A fitted model's guesses for real and hypothetical materials (not simulated directly):

crystal & functional & remark & W$_{sep}$ [J/m^2] \\
\hline
bilayer CaAs2S6 & ML-r²SCAN+rVV10 & this method failed a lab check & 0.243 \\
bilayer MnS & ML-r²SCAN+rVV10 & this method failed a lab check & 0.381 \\
bilayer YOBr & ML-r²SCAN+rVV10 & this method failed a lab check & 0.242 \\
bilayer CrCu$_2$Se$_4$ & ML-r²SCAN+rVV10 & this method failed a lab check & 0.354 \\
bilayer FePS$_3$ & ML-r²SCAN+rVV10 & this method failed a lab check & 0.269 \\
bilayer Mg(OH)$_2$ & ML-r²SCAN+rVV10 & this method failed a lab check & 0.553 \\
bilayer LuTe$_3$ & ML-r²SCAN+rVV10 & this method failed a lab check & 0.391 \\
bilayer FeS & ML-r²SCAN+rVV10 & this method failed a lab check & 0.329 \\
bilayer GeNb$_2$Te$_4$ & ML-r²SCAN+rVV10 & this method failed a lab check & 0.331 \\
bilayer AuSe & ML-r²SCAN+rVV10 & this method failed a lab check & 0.400 \\
bilayer FeC$_4$N$_2$H$_8$O$_4$ & ML-r²SCAN+rVV10 & this method failed a lab check & 0.443 \\
bilayer GeSe$_2$ & ML-r²SCAN+rVV10 & this method failed a lab check & 0.262 \\
bilayer HgBi$_2$S$_4$ & ML-r²SCAN+rVV10 & this method failed a lab check & 0.501 \\
bilayer RhBr$_3$ & ML-r²SCAN+rVV10 & this method failed a lab check & 0.227 \\
bilayer Nb$_2$Te$_6$I & ML-r²SCAN+rVV10 & this method failed a lab check & 0.309 \\
bilayer ClSe & ML-r²SCAN+rVV10 & this method failed a lab check & 0.227 \\